Neural-network predictions for real and hypothetical materials (not simulated directly)

ML-r2SCAN gives Y6C3Te2 (space group Amm2) a shear modulus of 51 GPa. ML-r2SCAN gives Hf₁₅WC₁₆ (space group Im3̄m) a shear modulus of 204 GPa.